Within ML-DD-RSH-CAM, S vacancy in K2Ag2TiS4 (space group C222) (remark: further charges may be stable) is found to have a donor level (+/0) above E$_v$ of 1.25 eV. glassy indium-arsenic-selenium (7 at.% In, 51 at.% As and 42 at.% Se) was studied in ML-r²SCAN+rVV10 (remark: a learned potential made the glass), where its modulus of elasticity equals 20.9 GPa. Gd$_7$LuGa$_8$O$_{24}$ (space group Cm) was studied in ML-r²SCAN, where its ΔH$_f$ equals -2.96 eV atom⁻¹. Nd$_2$MgGe$_2$ (space group P4/mbm) was studied in ML-r²SCAN, where its r2SCAN plasma frequency equals 2.47 eV. Within ML-r²SCAN, TiNi$_8$InGa$_6$(20$\bar{1}$) surface (space group C2/m) is found to have a ΔE_O* (r2SCAN) of -0.61 eV. Within ML-HSE, TiNbF$_6$(001) surface (space group P$\bar{1}$) (from the bulk band edges) is found to have an IP of 5.48 eV. Na$_3$Zn$_2$Sc$_3$O$_8$ (space group P$\bar{4}$) was studied in ML-r²SCAN, where its K$_0$ equals 117 GPa. Within ML-r²SCAN+rVV10 with HSE06 band edges, AlF$_3$(01$\bar{1}$2) (rhombohedral trifluoride structure) with a K(110) overlayer is found to have an electron barrier height of 1.52 eV. Within ML-r²SCAN, Pd$_2$Bi (space group Cmc2$_1$) is found to have a plasma frequency ω$_p$ of 3.33 eV. Cr8H13N2O5V (space group Pc) was studied in ML-r²SCAN+rVV10, where its hole mass equals 10.6 m_0. ZnSc$_2$O$_4$ (space group Cmcm) was studied in ML-r²SCAN, where its ε$_∞$ equals 4.50. Within ML-r²SCAN+rVV10 with HSE06 band edges, CuAu(101) on TiO2-ended BaTiO3(001) (cubic perovskite structure) is found to have an electron barrier height of 0.13 eV. Within ML-r²SCAN, a neutral N vacancy in Ba8AgN2 (space group C2/m) (N-rich) is found to have a defect formation enthalpy ΔH$_f$ of 1.78 eV. Within ML-r²SCAN, the (110) surface of Ag2In2PbS6 (space group Cc) is found to have an E$_{surf}$ of 0.28 J m-2. ZnTiO$_3$(0001) (ilmenite structure) with a Pb(111) overlayer was studied in ML-r²SCAN+rVV10 with HSE06 band edges, where its electron barrier height equals 1.83 eV. Within ML-r²SCAN, Ba$_2$Ga$_2$Sn (space group C2/m) is found to have a shear modulus of 22.5 GPa. Si7Ge7Bi6 (space group Pmm2) was studied in ML-r²SCAN+rVV10, where its plasma frequency ω$_p$ equals 3.26 eV. Within ML-HSE06 + spin-orbit coupling, In0.125Al0.125Ga0.75As/Si0.53125Ge0.46875 on Zn0.5625Cd0.4375Se(110) (remark: this method failed a lab check) is found to have a valence band offset E$_v$(In$_{0.125}$Al$_{0.125}$Ga$_{0.75}$As) − E$_v$(Si$_{0.53125}$Ge$_{0.46875}$) of -0.33 eV. amorphous Sn36Al28In23Ba13 oxide was studied in ML-r²SCAN (remark: a learned potential made the glass), where its total dielectric constant (electronic + ionic) equals 13.0. glassy Nb$_{22.6}$Mg$_{13.9}$O$_{49.5}$N$_{14}$ was studied in ML-r²SCAN (remark: a learned potential made the glass), where its total dielectric constant (electronic + ionic) equals 22.1. Ba$_2$MgAsP (space group Cmc2$_1$) was studied in ML-r²SCAN+rVV10, where its hole mass equals 0.69 m_0. Ti4AuPRu2 (space group R-3) was studied in ML-r²SCAN, where its K$_0$ equals 187 GPa. YRhBN(001) surface (space group P4/nmm) was studied in ML-r²SCAN, where its E$_{surf}$ equals 1.39 J m-2. Al0.875Ga0.125As0.75P0.25/Ge0.96875Sn0.03125 on Ge(001) was studied in ML-HSE06 + spin-orbit coupling (remark: this method failed a lab check), where its valence band offset E$_v$(Al$_{0.875}$Ga$_{0.125}$As$_{0.75}$P$_{0.25}$) − E$_v$(Ge$_{0.96875}$Sn$_{0.03125}$) equals -1.26 eV. Within ML-r²SCAN with HSE06 band edges, C on Sb's site in ScNiSb (space group F-43m) (remark: further charges may be stable) is found to have an acceptor level (0/-) above E$_v$ of 0.00 eV. gadolinium aluminum garnet (space group Ia$\bar{3}$d) was studied in ML-HSE, where its predicted band-gap energy equals 6.00 eV. Within ML-r²SCAN, from the Fermi surface, Ti3Pt5 (space group Ibam) is found to have an average plasma frequency ω$_p$ of 2.77 eV. glassy La$_{25.1}$Si$_{6.9}$Al$_{6.6}$O$_{61.4}$ was studied in an ML model of a learned potential, where its mass density equals 5.20 g/cc. Within ML-HSE06 + spin-orbit coupling, Al$_{0.0625}$Ga$_{0.9375}$As$_{0.4375}$P$_{0.5625}$/InAlP (In fraction 0.125) grown on GaAs(001) (remark: this method failed a lab check) is found to have a conduction band offset E$_c$(In$_{0.125}$Al$_{0.875}$P) − E$_c$(Al$_{0.0625}$Ga$_{0.9375}$As$_{0.4375}$P$_{0.5625}$) of -0.43 eV. Within ML-r²SCAN, SrMg$_2$Se$_3$ (space group Immm) (at T = 300 K) is found to have an isotope-pure lattice thermal conductivity (LTC) of 2.37 W/m-K. Nb as a dilute alloying solute in gold was studied in ML-r²SCAN, where its enthalpy of dissolution of the solute from its elemental form equals 0.14 eV. PdSi(101) [Pnma] on a Sb$_2$Se$_3$(100) [Pnma] substrate was studied in ML-r²SCAN+rVV10 with HSE06 band edges (remark: this method failed a lab check), where its electron barrier height equals 0.45 eV.